Approximate values from a learned model for materials that may not exist:

[ML-r²SCAN+U] Mn2TeW7O28 [P-1], Mn/Te site exchange, charge: 0: energy cost of swapping two nearby atoms = 0.76 eV
[ML-r2SCAN] PaScTc2 [Fm-3m], Tc/Sc site exchange, charge: 0: energy cost of swapping two nearby atoms = 1.97 eV
[ML-r2SCAN] Al6W6Se6O13 [P1], O/Se site exchange, charge: 0: energy cost of swapping two nearby atoms = 2.10 eV
[ML-r2SCAN] HfCo2Si2 [I4/mmm], Co/Si site exchange, charge: 0: energy cost of swapping two nearby atoms = 2.80 eV
[ML-r2SCAN] Y5Pd2In4 [Pbam], In/Pd site exchange, charge: 0: energy cost of swapping two nearby atoms = 1.15 eV
[ML-r2SCAN] Ca3Mg5GeIr [Cm], Ir/Ge site exchange, charge: 0: energy cost of swapping two nearby atoms = 0.19 eV
[ML-r²SCAN+U] RaLaMn2O6 [P4/mmm], Mn/La site exchange, charge: 0: energy cost of swapping two nearby atoms = 5.04 eV
[ML-r2SCAN] SrCaO2 [Pnma], Sr and Ca on each other's sites, charge: 0: energy cost of swapping two nearby atoms = 0.58 eV